Mg₃Be₂Zn₂Cd₃O₁₀ (space group #24); ML-DFT (r2SCAN); modulus of rigidity: 56 GPa
La2Pd6Ge (space group R-3m); ML-DFT (r2SCAN); modulus of rigidity: 30.8 GPa